Machine-learning estimates, not calculations

estimated r2SCAN+rVV10 run on In(110) (I4/mmm) deposited on FeB(110) (Pnma) finished: interface separation energy = 1.7 J m⁻²
estimated r2SCAN+rVV10 run on TiB2(10-11) (P6/mmm) deposited on InGaO3(0001) (P6_3/mmc) (remark: this method failed a lab check: work of separation) finished: interface separation energy = 2.06 J m⁻²
estimated r2SCAN+rVV10 run on CrO2(101) (P4_2/mnm) deposited on ZrTe3(001) (P2_1/m) finished: interface separation energy = 0.59 J m⁻²
estimated r2SCAN+rVV10 run on Nb2Se(001) (C2/m) deposited on YSi(111) (Cmcm) finished: interface separation energy = 1.39 J m⁻²